A fitted model's guesses (not first-principles results)

Q: What does ML-r²SCAN give for CaPdSiGa2 (I-4m2)?
A: The predicted band gap in the presence of spin-orbit coupling is 0.00 eV.

Q: What does ML-r²SCAN give for Ta3Nb9FeS9 (P6322)?
A: The predicted band gap in the presence of spin-orbit coupling is 0.00 eV.

Task: estimate the ML-r²SCAN result for triclinic Zn3Cu3Pt4PbC (P1).
Answer: predicted band gap in the presence of spin-orbit coupling 0.00 eV

Task: estimate the ML-HSE result for tetragonal Li2CdSiTe4 (I-4).
Answer: predicted band gap in the presence of spin-orbit coupling 2.23 eV

Q: What does ML-HSE06+D3 give for triclinic Po3Te2AsH3O15 (P-1)?
A: The predicted band gap in the presence of spin-orbit coupling is 4.20 eV.

Task: estimate the ML-HSE result for monoclinic BiNbO4 (bismuth niobate) (C2/c).
Answer: predicted band gap in the presence of spin-orbit coupling 3.43 eV

Q: What does ML-r²SCAN give for Mg2Ti5AlB2 (P-6m2)?
A: The predicted band gap in the presence of spin-orbit coupling is 0.00 eV.

Q: What does ML-r²SCAN give for Fr2TlGaF6 (Fm-3m)?
A: The predicted band gap in the presence of spin-orbit coupling is 5.09 eV.